ML estimates (not first-principles results)

[ML-r²SCAN] tetragonal Sr2Sc3Bi4 [#82], neutral bismuth vacancy (V_Bi), Bi-rich: formation enthalpy = 3.2 eV
[ML-r²SCAN] Ge in Ni at 900 K: ΔG_seg at grain boundaries = -0.4 eV
[ML-r²SCAN] amorphous Hf64Nb27Ba9 oxide (remark: a learned potential made the glass): low-frequency dielectric constant = 19
[ML-r²SCAN with hybrid band edges] gallium nitride/erbium hafnate interface (remark: a learned potential made the glass; this method failed a lab check; 4f levels left out): conduction-band offset ΔEc (Er2Hf2O7 minus GaN) = 1.7 eV